Output of a DFT surrogate for materials that may not exist.

Crystal, Symmetry, Case, Functional, Heat-capacity-weighted anharmonic linewidth-to-frequency ratio in percent
Ba2CaSO6, P21/c, at 300 K, ML-r2SCAN, 2.85
KRbI2, "R-3m, rhombohedral", calculated at 300 K, ML-r2SCAN+rVV10, 4.35
Fe3Sr3Ge2SbO14, "P321, trigonal", calculated at 300 K, ML-r2SCAN, 5.10
Mn2Sc2Sb8O27, "Pbcn, orthorhombic", calculated at 300 K, ML-r2SCAN+U, 0.93
NbInSr2O6, "P2_1/c, monoclinic", calculated at 300 K, ML-r2SCAN+U, 2.87
Ni3W2O9, P21, at 300 K, ML-r2SCAN+U, 1.92
Co2SrBa3B4O12, "I4/mmm, tetragonal", calculated at 300 K, ML-r2SCAN, 3.78
In3ScSr2O8, "R3m, rhombohedral", calculated at 300 K, ML-r2SCAN, 2.27
NpZnCsS3, "Cmcm, orthorhombic", calculated at 300 K, ML-r2SCAN+rVV10, 1.75
CaLaScS4, Pa-3, at 300 K, ML-r2SCAN+rVV10, 3.12
CH6GeI3N3, "P2_1/c, monoclinic", calculated at 300 K, ML-r2SCAN, 7.10
CaCuCO3F2, "Pbcm, orthorhombic", calculated at 300 K, ML-r2SCAN, 3.97
NbTe2Cl2, "C2/m, monoclinic", calculated at 300 K, ML-r2SCAN+rVV10, 1.66
PbAc2O4, "Cmce, orthorhombic", calculated at 300 K, ML-r2SCAN, 4.07
MoCrS4, "P-6m2, hexagonal", calculated at 300 K, ML-r2SCAN+rVV10, 0.34
ReCd2Zn3Mn13O21, "C2/m, monoclinic", calculated at 300 K, ML-r2SCAN+U, 3.60
AlGaCu2S4, "I-42m, tetragonal", calculated at 300 K, ML-r2SCAN, 2.36
Lu4N2TeS2, C2/m, at 300 K, ML-r2SCAN, 1.23
ZnGeB2S6, "R-3, rhombohedral", calculated at 300 K, ML-r2SCAN, 3.18
AlAcNaP3O11, "Cm, monoclinic", calculated at 300 K, ML-r2SCAN, 2.70
Sn2CoLa6S7O7, "P2_1, monoclinic", calculated at 300 K, ML-r2SCAN, 2.80
K2PrI5, Pnma, at 300 K, ML-r2SCAN+rVV10, 4.92
Ga2Al4Ca6S15, "P3, trigonal", calculated at 300 K, ML-r2SCAN+rVV10, 2.82
Ge3As4O12, "I-43d, cubic", calculated at 300 K, ML-r2SCAN, 2.68
Ta2Sr2O7, "Cmcm, orthorhombic", calculated at 300 K, ML-r2SCAN, 3.13
SrIn6Ge3O16, R-3, at 300 K, ML-r2SCAN, 2.60
AgBS2O8, "P4/ncc, tetragonal", calculated at 300 K, ML-r2SCAN, 5.77
ThAsCl, "P4/nmm, tetragonal", calculated at 300 K, ML-r2SCAN, 1.20
Al2KTeOF5, "Pbcm, orthorhombic", calculated at 300 K, ML-r2SCAN, 3.25
NaTl3In4Te2O12, C2/m, at 300 K, ML-r2SCAN, 4.90
Pu3AgK4O12, "C2/m, monoclinic", calculated at 300 K, ML-r2SCAN+U, 4.79
Cr2Sb2AsPO12, "P4_2nm, tetragonal", calculated at 300 K, ML-r2SCAN+U, 0.74